Properties predicted by machine learning for known or invented materials (not first-principles results).

[ML-r2SCAN+U] CrMoF7 (space group C2221) (remark: without LO-TO splitting): highest optical phonon frequency at Γ = 704 cm⁻¹
[ML-r2SCAN+rVV10] TlZn₂KSb₂ (space group P-3m1) (remark: without LO-TO splitting): highest optical phonon frequency at Γ = 189 cm⁻¹
[ML-r²SCAN] Ga₂AlSc₃C₃Se₃ (space group Cc) (remark: without LO-TO splitting): highest optical phonon frequency at Γ = 760 cm⁻¹
[ML-r²SCAN] Al₂BMo₃N₉ (space group C2/c) (remark: without LO-TO splitting): highest optical phonon frequency at Γ = 1175 cm⁻¹